According to ML-r²SCAN+rVV10, CsAg₂HoS₃ (space group Pmmn) (remark: 4f levels left out) has an estimated band gap Eg of 1.80 eV.
According to ML-DFT (r2SCAN), Y₃C₂Cl₂ (space group R-3m) has an estimated band gap Eg of 0.00 eV.
According to ML-DFT (r2SCAN), YHfAu₂ (space group P2₁/m) has an estimated band gap Eg of 0.00 eV.
According to ML-r²SCAN+rVV10, B₄BiAs₃ (space group R-3) has an estimated band gap Eg of 0.53 eV.
At the ML-DFT (r2SCAN) level, ScHfSn₄ (space group Amm2) shows an estimated band gap Eg of 0.00 eV.
According to ML-DFT (r2SCAN), CsNp(SO₄)₂ (space group P2₁/c) has an estimated band gap Eg of 1.91 eV.
At the ML-r²SCAN+rVV10 level, Sr6CuBi2 (space group P-62m) shows an estimated band gap Eg of 0.00 eV.
At the ML-DFT (r2SCAN) level, SrMoN2 (space group P4/mmm) shows an estimated band gap Eg of 0.00 eV.
According to ML-r²SCAN+rVV10, CuMnSnSe₄ (space group I-4) has an estimated band gap Eg of 0.00 eV.
At the ML-DFT (r2SCAN) level, Ba₁₀CrInC₄₈SeF₁₈ (space group P4/mmm) shows an estimated band gap Eg of 0.00 eV.
At the ML-DFT (r2SCAN) level, Pb₂CdTeO₆ (space group P2₁/c) shows an estimated band gap Eg of 2.97 eV.
At the ML-DFT (r2SCAN) level, NaCa₃LaGe₂Ir₂ (space group Pmm2) shows an estimated band gap Eg of 0.00 eV.
According to ML-r²SCAN+U, magnesium tantalate (space group P-1) has an estimated band gap Eg of 4.33 eV.
At the ML-DFT (r2SCAN) level, Ni₂PdIn₂ (space group C2/m) shows an estimated band gap Eg of 0.00 eV.
According to ML-DFT (r2SCAN), La₂Pd₂Ga (space group C2/c) has an estimated band gap Eg of 0.00 eV.
According to ML-vdW-DF-cx, BiSnTe₃ (space group R-3) has an estimated band gap Eg of 0.00 eV.
At the ML-r²SCAN+rVV10 level, KEu₂Cl₆ (space group P-31m) shows an estimated band gap Eg of 0.00 eV.
At the ML-DFT (r2SCAN) level, Pd₅InBi (space group P4/mmm) shows an estimated band gap Eg of 0.00 eV.
According to ML-DFT (r2SCAN), CaRuGa4 (space group Pmma) has an estimated band gap Eg of 0.00 eV.
At the ML-r²SCAN+rVV10 level, MgZr4Te8 (space group C2/m) shows an estimated band gap Eg of 0.00 eV.
According to ML-r²SCAN+U, Ba₆Sr₉Ca₁₀Co₅O₄₅ (space group Cm) has an estimated band gap Eg of 0.14 eV.
According to ML-r²SCAN+rVV10, Y₄BiAs₂S (space group P2/m) has an estimated band gap Eg of 0.00 eV.
At the ML-DFT (r2SCAN) level, Zn8NiPt2 (space group Immm) shows an estimated band gap Eg of 0.00 eV.
According to ML-DFT (r2SCAN), ZrMn₂Ge₂ (space group I4/mmm) has an estimated band gap Eg of 0.00 eV.